{"compound": "SmNaTe₂", "space_group": "C2/c", "system": "(1 1 1̄) slab", "method": "ML-r2SCAN+rVV10", "remark": "4f levels left out", "predicted band gap at the surface [eV]": 1.38}
{"compound": "BiCrAlO₆", "space_group": "P4₂nm", "system": "(1 0 0) slab", "method": "ML-r²SCAN", "predicted band gap at the surface [eV]": 0.35}
{"compound": "Ga4SiSb2Te", "space_group": "I-42m", "system": "(110) surface", "method": "ML-r2SCAN+rVV10", "predicted band gap at the surface [eV]": 0.60}
{"compound": "ordered Hf₀.₈₇₅Ti₀.₁₂₅O₂", "space_group": "P1̄", "system": "(0 1 1̄) slab", "method": "ML-r²SCAN", "predicted band gap at the surface [eV]": 3.10}
{"compound": "GaZn₂AgS₄", "space_group": "I4̄2m", "system": "(0 0 1) slab", "method": "ML-r²SCAN", "predicted band gap at the surface [eV]": 2.05}
{"compound": "InDy₃S₆", "space_group": "Cmc2₁", "system": "(0 1 0) slab", "method": "ML-r²SCAN", "remark": "4f levels left out", "predicted band gap at the surface [eV]": 1.34}
{"compound": "Zn₃Rb₂SiP₄", "space_group": "C222", "system": "(0 0 1) slab", "method": "ML-r²SCAN", "predicted band gap at the surface [eV]": 0.78}
{"compound": "PbFrCl₃", "space_group": "P4/mbm", "system": "(1 0 0) slab", "method": "ML-r2SCAN+rVV10", "predicted band gap at the surface [eV]": 2.53}
{"compound": "Ta₂La₃N₅O₂", "space_group": "I4/mmm", "system": "(1 0 3) slab", "method": "ML-r²SCAN", "predicted band gap at the surface [eV]": 0.60}
{"compound": "OsSr₂H₆", "space_group": "Fm3̄m", "system": "(1 1 1) slab", "method": "ML-r²SCAN", "predicted band gap at the surface [eV]": 2.39}
{"compound": "Nd₄LiNa₃Te₈", "space_group": "Pmm2", "system": "(1 2 1) slab", "method": "ML-r2SCAN+rVV10", "remark": "4f levels left out", "predicted band gap at the surface [eV]": 1.00}
{"compound": "TaMgO₂", "space_group": "P6₃/mmc", "system": "(101̄0) slab", "method": "ML-r²SCAN", "predicted band gap at the surface [eV]": 0.20}
{"compound": "CrMgSr₂N₄", "space_group": "Pmn2₁", "system": "(0 1 0) slab", "method": "ML-r²SCAN", "predicted band gap at the surface [eV]": 1.30}
{"compound": "SiPdO₄", "space_group": "I4₁md", "system": "(1 1 0) slab", "method": "ML-r2SCAN+U", "predicted band gap at the surface [eV]": 0.50}
{"compound": "La2Cu2FeO2S2", "space_group": "I4/mmm", "system": "(103) surface", "method": "ML-r²SCAN", "predicted band gap at the surface [eV]": 0.59}
{"compound": "Cs2PtGe2", "space_group": "P-3m1", "system": "(10-10) surface", "method": "ML-r²SCAN", "predicted band gap at the surface [eV]": 0.69}
{"compound": "Ge₆SiO₈", "space_group": "P6₃mc", "system": "(112̄0) slab", "method": "ML-r²SCAN", "predicted band gap at the surface [eV]": 2.59}
{"compound": "BaSr5Se3S3", "space_group": "C2/m", "system": "(131) surface", "method": "ML-r2SCAN+rVV10", "predicted band gap at the surface [eV]": 2.52}
{"compound": "GaAl3O6", "space_group": "Pna21", "system": "(100) surface", "method": "ML-r²SCAN", "predicted band gap at the surface [eV]": 3.24}
{"compound": "TaO₅As", "space_group": "Pnma", "system": "(1 0 1) slab", "method": "ML-r²SCAN", "predicted band gap at the surface [eV]": 1.86}
{"compound": "praseodymium orthoaluminate (PrAlO₃)", "space_group": "Pnma", "system": "(1 0 0) slab", "method": "ML-r²SCAN", "remark": "4f levels left out", "predicted band gap at the surface [eV]": 3.96}
{"compound": "In₅AuS₈", "space_group": "C2", "system": "(1 0 0) slab", "method": "ML-r2SCAN+rVV10", "predicted band gap at the surface [eV]": 0.42}
{"compound": "SrRa₂O₃", "space_group": "Fddd", "system": "(1 0 2) slab", "method": "ML-r²SCAN", "predicted band gap at the surface [eV]": 2.28}
{"compound": "Y2Th4SnSe12", "space_group": "P-1", "system": "(100) surface", "method": "ML-r2SCAN+rVV10", "predicted band gap at the surface [eV]": 1.37}
{"compound": "NaYbO₂", "space_group": "R3̄m", "system": "(011̄5) slab", "method": "ML-r²SCAN", "predicted band gap at the surface [eV]": 0.56}
{"compound": "Ca2ZrSe4", "space_group": "Pbam", "system": "(010) surface", "method": "ML-r²SCAN", "predicted band gap at the surface [eV]": 0.89}
{"compound": "dibarium titanate (Ba₂TiO₄)", "space_group": "I4/mmm", "system": "(1 0 0) slab", "method": "ML-r²SCAN", "predicted band gap at the surface [eV]": 1.76}
{"compound": "MgCd7S8", "space_group": "F-43m", "system": "(100) surface", "method": "ML-r2SCAN+rVV10", "predicted band gap at the surface [eV]": 1.80}
{"compound": "BaSr2SnS4", "space_group": "Imma", "system": "(010) surface", "method": "ML-r²SCAN", "predicted band gap at the surface [eV]": 2.18}
{"compound": "Al₂BeSi₂O₈", "space_group": "I4₁/acd", "system": "(1 0 3) slab", "method": "ML-r2SCAN+U", "predicted band gap at the surface [eV]": 3.77}
{"compound": "SiTiO4", "space_group": "P-1", "system": "(-111) surface", "method": "ML-r²SCAN", "predicted band gap at the surface [eV]": 3.03}
{"compound": "Fr₂BrF₇", "space_group": "C2/c", "system": "(0 0 1) slab", "method": "ML-r²SCAN", "predicted band gap at the surface [eV]": 3.73}